Calculated results with some random noise added

alpha-quartz SiO2 (P3221), Al(Si)–Li(i) pair
functional: approximate HSE
donor level (0/+1) above E_v: -0.13 eV

zinc-blende InP (F-43m), O(P)–v(In) pair
functional: approximate HSE
remark: O_P–v_In can rearrange into a lower defect
double acceptor level (−2/−1) above E_v: 0.58 eV

beta-Ga2O3 (C2/m), Be on Ga's site next to Fe on Ga's site
functional: approximate HSE
double acceptor level (−2/−1) above E_v: 4.14 eV

N2 O1 Si2 (Cmc21), B(Si)–N(O) pair
functional: approximate HSE
donor level (0/+1) above E_v: 1.02 eV